Estimated by a model fitted to DFT

According to estimated HSE06, F at an O site next to Ga in place of one Al atom in rhombohedral LaAlO3 has an association energy for F_O(+1) + Ga_Al(0) → F_O–Ga_Al(+1) of 0.13 eV. According to estimated HSE06, the Au_Si-Ga_Si complex in 4H-SiC has a binding energy, neutral complex from neutral partners of 0.44 eV. According to ML-HSE06, a complex of one As atom in place of a host O atom and a vacant Al site at nearest-neighbour separation in α-Al2O3 has a binding energy (positive if they attract) (between neutral defects) of 6.69 eV. At the ML-predicted HSE06 level, substitutional indium on the titanium sublattice paired with interstitial copper in rutile TiO2 (space group P42/mnm) shows a pair binding energy at total charge -1 of 0.13 eV. According to estimated HSE06, a complex of barium replacing a boron atom and substitutional phosphorus on the boron sublattice in zinc-blende BAs has a binding energy at E_F = mid-gap of 0.91 eV. At the surrogate HSE06 level, Ag on Al's site next to N on Al's site in wurtzite AlN (space group P63mc) shows a neutral-state association energy of 2.96 eV. According to estimated HSE06, the 1NN complex of Cu at an interstitial site with the P_Hf substitutional defect in ferroelectric orthorhombic HfO2 has a pair binding energy for a Fermi level at mid-gap of 0.83 eV. According to surrogate HSE06, the In_Zr-Si_Zr pair in monoclinic ZrO2 has a complex binding energy with E_F at the host's own trapped hole's level of 0.48 eV. At the ML-HSE06 level, the Cl_Se-La_W complex in bulk 2H-WSe2 shows a neutral-state association energy of 2.07 eV. At the ML-predicted HSE06 level, the Ca-on-In substitution and one P atom in place of a host In atom side by side in zinc-blende InP shows a binding energy (Fermi level at mid-gap) of 0.77 eV. At the ML-HSE06 level, the 1NN complex of the Fe-on-Ga substitution with Ti at a site normally held by Ga in hexagonal GaN shows a pair binding energy for a Fermi level at mid-gap of 0.07 eV. At the estimated HSE06 level, a complex of germanium on the carbon site and lutetium on the carbon site in diamond shows a binding energy for Ge_C(0) + Lu_C(-1) → Ge_C–Lu_C(-1) of -1.66 eV.